Estimates from a network trained on simulations for materials that may not exist.

Q: What does ML-r2SCAN give for intermetallic NiV2Co5 (space group I4/mmm)?
A: The Weiss temperature is 158 K.